# Estimates from a network trained on simulations (not calculations)

[ML-r²SCAN] CaY2Ir4Ga2 (space group C2/m, No. 12): CIELAB lightness L* = 76.3
[ML-r²SCAN] La4MgGa9Co6Pt3 (space group P2/m): CIELAB lightness L* = 77.3